Within ML-r²SCAN, ScFe₂ in P6₃/mmc, hexagonal is found to have a room-temperature resistivity of 32.2 μΩ-cm. Within ML-r²SCAN, VNb₅N₆ in C2/m, monoclinic is found to have a room-temperature resistivity of 57 μΩ-cm. Within ML-r²SCAN, W₄Zn₉N₃ in R3̄m, rhombohedral is found to have a room-temperature resistivity of 28.4 μΩ-cm. HoLu3Pt16 in I4/m was studied in ML-PBEsol + SOC, where its room-temperature resistivity equals 37.3 μΩ-cm. Within ML-PBEsol + SOC, MgNi₅ in F4̄3m, cubic is found to have a room-temperature resistivity of 11.1 μΩ-cm. RhSrSi in P6̄2m, hexagonal was studied in ML-PBEsol, where its room-temperature resistivity equals 52 μΩ-cm. Mn32AlGa3 in I41/amd was studied in ML-PBEsol, where its room-temperature resistivity equals 149 μΩ-cm. BaNi2SnP in I4/mmm was studied in ML-r²SCAN, where its room-temperature resistivity equals 30.4 μΩ-cm. Within ML-r²SCAN, Pd7Bi in P-1 is found to have a room-temperature resistivity of 19.1 μΩ-cm. Sc8Nb16Mo3C27 in I4/mmm was studied in ML-r²SCAN, where its room-temperature resistivity equals 74 μΩ-cm. MnCo₃ in I4/mmm, tetragonal was studied in ML-PBEsol, where its room-temperature resistivity equals 10.5 μΩ-cm. Zn₄₇Pd₆Au₄ in C2/m, monoclinic was studied in ML-r²SCAN, where its room-temperature resistivity equals 14.9 μΩ-cm.